# ML estimates for known or invented materials

Q: What does ML-r²SCAN give for Mg dissolved in Ag at 400 K?
A: The ΔG_seg at grain boundaries is -0.16 eV.

Q: What does ML-r²SCAN give for Mn dissolved in Mo at 700 K?
A: The ΔG_seg at grain boundaries is -0.38 eV.

Task: estimate the ML-r²SCAN result for Sn in Al at 450 K.
Answer: ΔG_seg at grain boundaries -0.67 eV

Task: estimate the ML-r²SCAN result for Hf dissolved in Ag at 400 K.
Answer: ΔG_seg at grain boundaries -0.13 eV

Q: What does ML-r²SCAN give for Al dissolved in Ta at 650 K?
A: The ΔG_seg at grain boundaries is -0.62 eV.

Q: What does ML-r²SCAN give for Au dissolved in Ni at 550 K?
A: The ΔG_seg at grain boundaries is -0.61 eV.

Q: What does ML-r²SCAN give for Se in Ti at 750 K?
A: The ΔG_seg at grain boundaries is -0.58 eV.

Task: estimate the ML-r²SCAN result for Zn dissolved in W at 900 K.
Answer: ΔG_seg at grain boundaries -0.89 eV

Task: estimate the ML-r²SCAN result for La dissolved in W at 750 K.
Answer: ΔG_seg at grain boundaries -2.70 eV

Q: What does ML-r²SCAN give for sulfur in hexagonal close-packed cobalt at 400 K?
A: The ΔG_seg at grain boundaries is -1.01 eV.

Q: What does ML-r²SCAN give for As dissolved in Cu at 900 K?
A: The ΔG_seg at grain boundaries is -0.58 eV.

Task: estimate the ML-r²SCAN result for I in Pt at 650 K.
Answer: ΔG_seg at grain boundaries -1.01 eV

Task: estimate the ML-r²SCAN result for Mg dissolved in W at 550 K.
Answer: ΔG_seg at grain boundaries -0.78 eV

Task: estimate the ML-r²SCAN result for Cl dissolved in Mo at 650 K.
Answer: ΔG_seg at grain boundaries -2.24 eV

Q: What does ML-r²SCAN give for H in Ni at 650 K?
A: The ΔG_seg at grain boundaries is -0.28 eV.

Q: What does ML-r²SCAN give for Si dissolved in Co at 700 K?
A: The ΔG_seg at grain boundaries is -0.28 eV.